Estimates, from a fitted model

For each compound: ML-estimated bulk modulus [gigapascals]; ML-estimated volume per atom [Å³]
MnPNi: 131 12.00
Mn$_3$Ge$_3$O$_4$F$_{10}$: 73 12.80
neodymium holmium oxide (NdHoO$_3$): 152 14.60
Mn3MgTa2S9 (Pm-3m): 67 19.25
cobalt manganese chromium oxide (Co$_{0.07}$Mn$_{0.93}$Cr$_2$O$_4$): 201 10.70
indium tin fluoride (In$_3$SnF$_{11}$): 38.3 14.43
Tm2GeC: 105 19.13
Al$_{0.67}$Ga$_{0.33}$PO$_4$: 34.6 13.02
Y-In-Pd compound YInPd$_2$ (Fm$\bar{3}$m): 107 19.04
K2YbCrTe2Se2: 33.1 28.9
LiZnF3 (Pnma): 78 10.20
SeIr3: 186 15.70
K-Ir compound K$_4$Ir$_{23}$: 214 16.57
Zr$_2$As$_{0.95}$CN$_{0.05}$: 168 16.13
ZnAg2PbF6: 61 14.28
I3Ir: 22.8 32.2
rubidium europium iron silicide (RbEuFe$_4$Si$_4$): 71 17.96
Ta-In-Ga compound Ta$_3$In$_{0.2}$Ga$_{0.8}$: 200 17.52
gallium bromide (GaBr$_4$): 8.5 34.6
La2AlF9: 83 13.27
Re-Ru-Co-Cr compound ReRuCoCr (P6$_3$/mmc): 274 12.85
SmRu4Sb12: 100 23.3
copper nickel oxide (Cu$_{1.36}$Ni$_{0.64}$O): 122 11.37
cobalt germanide (Co$_5$Ge$_2$): 187 11.60